Estimated by a model fitted to DFT

orthorhombic BaAg₂ (011) on a hexagonal tantalum disulfide (0001) substrate; ML-r2SCAN+rVV10; work of separation 1.54 J/m²
hexagonal hafnium (10-11) on a monoclinic niobium diarsenide (001) substrate; ML-r2SCAN+rVV10; work of separation 3.94 J/m²
tetragonal indium bismuthide (102) on a fcc platinum (111) substrate; ML-r2SCAN+rVV10; work of separation 2.24 J/m²
tetragonal MnIr (112) on a cubic gallium nitride (110) substrate; ML-r2SCAN+rVV10 (remark: this method failed a lab check: work of separation); work of separation 2.53 J/m²
hcp osmium (0001) on a cubic lead telluride (100) substrate; ML-r2SCAN+rVV10 (remark: this method failed a lab check: work of separation); work of separation 1.86 J/m²
Cmcm ZrSi2(001) on P63/mmc CuS(0001); ML-r2SCAN+rVV10; work of separation 1.83 J/m²
chalcopyrite copper aluminum ditelluride (110) on a cubic titanium cobalt antimonide (110) substrate; ML-r2SCAN+rVV10; work of separation 2.03 J/m²
hexagonal Ta₂GaC (0001) on a tetragonal zinc germanium phosphide (101) substrate; ML-r2SCAN+rVV10 (remark: this method failed a lab check: work of separation); work of separation 3.2 J/m²
orthorhombic zirconium monosilicide (010) on a cubic gallium arsenide (100) substrate; ML-r2SCAN+rVV10 (remark: this method failed a lab check: work of separation); work of separation 1.8 J/m²
P63/mmc WSe2(0001) on Cmcm CsCuO(110); ML-r2SCAN+rVV10; work of separation 0.27 J/m²
orthorhombic YGe₃ (010) on a hexagonal KSnAs (10-10) substrate; ML-r2SCAN+rVV10 (remark: this method failed a lab check: work of separation); work of separation 1.24 J/m²
hexagonal tantalum disilicide (0001) on a hexagonal Sc₅Si₃ (0001) substrate; ML-r2SCAN+rVV10; work of separation 3.19 J/m²
NaCl-type terbium monotelluride (100) on an orthorhombic potassium cuprate(III) (010) substrate; ML-r2SCAN+rVV10 (remark: this method failed a lab check: work of separation); work of separation 1.15 J/m²
cubic V₃Sn (110) on a tetragonal MnIr (110) substrate; ML-r2SCAN+rVV10; work of separation 4.99 J/m²
Pt(001) on N-ended Ta2N(11−21) (ε-Fe2N structure); ML-r2SCAN+rVV10 (remark: this method has passed no lab check, and failed one on pairs that react); work of separation 3.3 J/m²
hexagonal tungsten carbide (11-20) on an orthorhombic Pd₃Te₂ (021) substrate; ML-r2SCAN+rVV10; work of separation 2.95 J/m²